Estimated by a model fitted to DFT

crystal & system & theory & remark & result \\
\hline
ferroelectric orthorhombic HfO2 & Fe on Hf's site next to interstitial Fe & ML-estimated HSE06 & shallow levels aren't counted & +3/+2 transition level relative to the CBM (downward) 5.08 eV \\
m-ZrO2 & substitutional Ba on the Zr sublattice paired with a H interstitial & surrogate HSE06 & - & reaction energy gain for Ba_Zr(+1) + H_i(+1) → Ba_Zr–H_i(+2) 0.25 eV \\